Surrogate-model predictions

[ML-predicted r²SCAN+rVV10] Rh(111) on PtSi(210) (MnP structure) (remark: this method has passed no lab check, and failed one on pairs that react): work of separation = 3.55 J/m2
[ML-predicted r²SCAN+rVV10] Cu(110)/Pd3Sn(110) stack: work of separation = 3.18 J/m2
[ML-predicted r²SCAN+rVV10] NbSi2(11−21) with a TiN(001) overlayer (remark: this method has passed no lab check, and failed one on pairs that react): work of separation = 2.28 J/m2
[ML-predicted r²SCAN+rVV10] PbS(100)/AuI(001) stack: work of separation = 0.26 J/m2
[ML-predicted r²SCAN+rVV10] ScS(100)/GdScO3(100) stack (remark: this method failed a lab check: work of separation): work of separation = 1.24 J/m2
[ML-predicted r²SCAN+rVV10] Zr(0001)/Nb21S8(100) stack: work of separation = 3.65 J/m2
[ML-predicted r²SCAN+rVV10] La2SiO5(100) with an Ag(001) overlayer (remark: this method failed a lab check: a work of adhesion's change between two substrates): work of separation = 0.76 J/m2
[ML-predicted r²SCAN+rVV10] ZnSnAs2(110)/WS2(0001) stack: work of separation = 0.23 J/m2
[ML-predicted r²SCAN+rVV10] Ge4As2Te7(0001)/Cs2PtCl6(111) stack: work of separation = 0.24 J/m2
[ML-predicted r²SCAN+rVV10] R-3c Ti2O3(11-20) on Fm-3m Cu(110): work of separation = 1.53 J/m2
[ML-predicted r²SCAN+rVV10] P6222 NbSi2(10-10) on Pm-3m Ni3Si(100): work of separation = 4.81 J/m2
[ML-predicted r²SCAN+rVV10] GdSb(100)/Nb3Al2C(100) stack: work of separation = 2.5 J/m2
[ML-predicted r²SCAN+rVV10] NdPt2(110)/ZrW2(110) stack: work of separation = 4.87 J/m2
[ML-predicted r²SCAN+rVV10] HfSi(110)/FePd(001) stack: work of separation = 4.25 J/m2
[ML-predicted r²SCAN+rVV10] Nb5B6(010)/PrOBr(001) stack (remark: this method failed a lab check: work of separation): work of separation = 0.74 J/m2
[ML-predicted r²SCAN+rVV10] R-3m MoB2(10-11) on Cmcm Fe3Al2Si4(021): work of separation = 4.4 J/m2
[ML-predicted r²SCAN+rVV10] SrCN2(11-20)/CaHBr(001) stack: work of separation = 0.25 J/m2
[ML-predicted r²SCAN+rVV10] Pd2Si(11−21) with a Re(0001) overlayer (remark: this method has passed no lab check, and failed one on pairs that react): work of separation = 4.16 J/m2
[ML-predicted r²SCAN+rVV10] P6/mmm LaCu2(0001) on P63/mmc Ti(0001): work of separation = 3.6 J/m2
[ML-predicted r²SCAN+rVV10] CuSe2(010)/ferroelectric orthorhombic ZrO2(110) stack (remark: this method failed a lab check: work of separation): work of separation = 0.7 J/m2
[ML-predicted r²SCAN+rVV10] Si2N2O(110) with a Ca(001) overlayer (remark: this method failed its lab check): work of separation = 2.36 J/m2
[ML-predicted r²SCAN+rVV10] YbPd(110)/GaF3(10-14) stack (remark: this method failed a lab check: work of separation): work of separation = 2.25 J/m2
[ML-predicted r²SCAN+rVV10] Ta2Si(112)/B6P(0001) stack (remark: this method failed a lab check: work of separation): work of separation = 4.37 J/m2
[ML-predicted r²SCAN+rVV10] Y2C(0001)/Pt(111) stack: work of separation = 4.7 J/m2
[ML-predicted r²SCAN+rVV10] I41/amd Sn(101) on P63/mmc Ta4AlC3(0001): work of separation = 3.07 J/m2
[ML-predicted r²SCAN+rVV10] Pt2Si(101)/SrMg(100) stack: work of separation = 2.78 J/m2
[ML-predicted r²SCAN+rVV10] I4/mmm Ba2ZrO4(110) on P3121 BaZnO2(10-10): work of separation = 1.32 J/m2
[ML-predicted r²SCAN+rVV10] SrHg(100)/trigonal La2O3(01-11) stack (remark: this method failed a lab check: work of separation): work of separation = 0.75 J/m2
[ML-predicted r²SCAN+rVV10] Ni2Si(100)/CaH2(100) stack (remark: this method failed a lab check: work of separation): work of separation = 2.39 J/m2
[ML-predicted r²SCAN+rVV10] MgWO4(010) with a Pd(001) overlayer (remark: this method failed a lab check: a work of adhesion's change between two substrates): work of separation = 0.83 J/m2
[ML-predicted r²SCAN+rVV10] NiGe(001)/Pr2O2Se(0001) stack (remark: this method failed a lab check: work of separation): work of separation = 1.07 J/m2
[ML-predicted r²SCAN+rVV10] LaZn5(10-10)/cubic TaN(100) stack: work of separation = 1.7 J/m2